These calculated values have been blurred a little, so none is exact

Formula; Case; Theory; (-2/+1) level's depth below the conduction band minimum [eV]
baddeleyite-type HfO2; N_O-N_O associate; approximate HSE06 hybrid DFT; 2.86